Provenance: each value below was estimated by a machine-learned model emulating the named method, and none was calculated or measured. Some random noise has been added.

ML-estimated HSE06 hybrid DFT puts the neutral-state binding energy for 1L-WS2 containing an extra chlorine atom on the monolayer and an added tungsten atom on top of the layer as nearest neighbours at about 3.4 eV.
We report the ML-estimated HSE06 hybrid DFT pair binding energy for neutral pair from neutral constituents (isolated defects minus complex) for the P-Ni pair (P_{S}–Ni_{i}) in 2H-tungsten(IV) sulfide as about 1.62 eV.
With exchange and correlation described by ML-estimated HSE06 hybrid DFT, the pair binding energy (neutral charge states, negative if unbound) for a complex of scandium on the Mo sublattice and one fluorine atom adsorbed on the sheet at nearest-neighbour separation in 1L-MoSe2 is 1.4 eV.
For interstitial Cu next to interstitial Mo in zinc-blende GaAs (F-43m), ML-estimated HSE06 hybrid DFT gives the binding energy (positive if they attract) (between neutral defects) as about 0.8 eV.
For the pair binding energy (neutral defects, energy cost of separating the pair) for Br on Sb's site next to interstitial N in zinc-blende GaSb (F-43m), the ML-estimated HSE06 hybrid DFT value is about 1.5 eV.
Using ML-estimated HSE06 hybrid DFT, we find that the binding energy for neutral defects (positive means attraction) for Bi on O's site next to interstitial Ag in HfO2 (Pca21) is 3.7 eV.
Within the ML-estimated HSE06 hybrid DFT approximation, the complex binding energy for neutral defects (isolated defects minus complex) for a complex of gallium-site zirconium and gold in an interstitial position (Zr(Ga)–Auᵢ) in beta-gallium sesquioxide takes the value 1.54 eV.
For the binding energy (positive if they attract) (between neutral defects) for the (O(i) + Ag(C)) complex in diamond (C), the ML-estimated HSE06 hybrid DFT value is 1.8 eV.
Within ML-estimated HSE06 hybrid DFT, the Eb (neutral defects, energy released on pairing) for Cl on O's site next to interstitial Au in MgO (Fm-3m) comes to 2.7 eV.
The entry for Nb on Zn's site next to interstitial Na in zinc-blende ZnS (F-43m) records the ML-estimated HSE06 hybrid DFT binding energy E_b (neutral pair from neutral constituents, positive means attraction) as 0.1 eV.
